# Surrogate-model predictions for known or invented materials (not first-principles results)

monoclinic Sr9Cu2Ni4O14 (C2/m), vacant Cu site; ML-r2SCAN with HSE06 band edges (remark: further charges may be stable); (1+/0) thermodynamic transition level above the valence band edge: 0.6 eV
cubic La3Au3Te4 (I-43d), interstitial Te; ML-HSE06 (remark: further charges may be stable); (1+/0) thermodynamic transition level above the valence band edge: 0.5 eV
orthorhombic lead monoxide (Pbcm), O-site Cl; ML-HSE06 (remark: further charges may be stable); (1+/0) thermodynamic transition level above the valence band edge: 3.0 eV
tetragonal Ti3SiO8 (I-42m), interstitial O; ML-r2SCAN with HSE06 band edges (remark: further charges may be stable); (1+/0) thermodynamic transition level above the valence band edge: 1.4 eV
monoclinic TlPr2As3 (Cc), As antisite on the Pr site; ML-HSE06 (remark: further charges may be stable; 4f levels left out); (1+/0) thermodynamic transition level above the valence band edge: 0.3 eV
ScSbS (P213), I on S's site; ML-DD-RSH-CAM (remark: further charges may be stable); (1+/0) thermodynamic transition level above the valence band edge: 1.1 eV
LiTaO3 (R3c), Li on Ta's site; ML-r2SCAN with HSE06 band edges (remark: further charges may be stable); (1+/0) thermodynamic transition level above the valence band edge: 1.8 eV
monoclinic silicon dioxide (P2_1/c), interstitial O; ML-DD-RSH-CAM (remark: further charges may be stable); (1+/0) thermodynamic transition level above the valence band edge: 3.0 eV
monoclinic Ba2Y2O5 (C2/m), Y-site Zr; ML-HSE06 (remark: further charges may be stable); (1+/0) thermodynamic transition level above the valence band edge: 4.3 eV
AgAsSe2 (Cc), Se on As's site; ML-r2SCAN with HSE06 band edges (remark: further charges may be stable); (1+/0) thermodynamic transition level above the valence band edge: 0.3 eV
orthorhombic copper cadmium germanium sulfide (Pmn2_1), Ge-site Sb; ML-HSE06 (remark: further charges may be stable); (1+/0) thermodynamic transition level above the valence band edge: 0.9 eV
CaZrSiO5 (P-1), Si on Zr's site; ML-r2SCAN with HSE06 band edges (remark: further charges may be stable); (1+/0) thermodynamic transition level above the valence band edge: 1.5 eV
chalcopyrite MgSnP2, vacant P site; ML-r2SCAN with HSE06 band edges (remark: further charges may be stable); (1+/0) thermodynamic transition level above the valence band edge: 0.8 eV
tetragonal CdAl2Te4 (I-4), Al-site vanadium; ML-HSE06 (remark: further charges may be stable); (1+/0) thermodynamic transition level above the valence band edge: 0.1 eV
trigonal GeSi3O8 (P3_221), Ge-site Sb; ML-HSE06 (remark: further charges may be stable); (1+/0) thermodynamic transition level above the valence band edge: 3.7 eV
orthorhombic CuCdSeI (Pna2_1), vacant I site; ML-r2SCAN+rVV10 with HSE06 band edges (remark: further charges may be stable); (1+/0) thermodynamic transition level above the valence band edge: 1.1 eV
orthorhombic erbium ultraphosphate (Pnma), interstitial Er; ML-HSE06 (remark: further charges may be stable; 4f levels left out); (1+/0) thermodynamic transition level above the valence band edge: 5.5 eV
triclinic Mg2ScWO6 (P1), interstitial Mg; ML-HSE06 (remark: further charges may be stable); (1+/0) thermodynamic transition level above the valence band edge: 2.0 eV
CuInSiSe4 (I-4), Sn on In's site; ML-r2SCAN with HSE06 band edges (remark: further charges may be stable); (1+/0) thermodynamic transition level above the valence band edge: 1.4 eV
BiLaO2Se (P21/m), O vacancy; ML-HSE06 (remark: further charges may be stable); (1+/0) thermodynamic transition level above the valence band edge: 1.8 eV
monoclinic Li6Ho(BO3)3 (P2_1/c), vacant O site; ML-r2SCAN with HSE06 band edges (remark: further charges may be stable; 4f levels left out); (1+/0) thermodynamic transition level above the valence band edge: 3.4 eV
monoclinic Gd4Po3S4 (C2/m), S-site O; ML-HSE06 (remark: further charges may be stable); (1+/0) thermodynamic transition level above the valence band edge: 0.0 eV
triclinic Ba3SeSO9 (P-1), O-site N; ML-r2SCAN with HSE06 band edges (remark: further charges may be stable); (1+/0) thermodynamic transition level above the valence band edge: 1.4 eV
rhombohedral La6MoO12 (R-3), H interstitial; ML-DD-RSH-CAM (remark: further charges may be stable); (1+/0) thermodynamic transition level above the valence band edge: 3.4 eV